Estimated by a model fitted to DFT

Task: estimate the ML-predicted r2SCAN+rVV10 result for LiTl(110) (Pm-3m)/InTe(100) (Fm-3m).
Answer: ideal work of separation (W$_{sep}$) 0.79 J/m^2

Task: estimate the ML-predicted r2SCAN+rVV10 result for Im-3m Ta(110) on Imma NiFe2O4(100) [spinel (110)] (remark: this method failed a lab check: work of separation).
Answer: ideal work of separation (W$_{sep}$) 3.28 J/m^2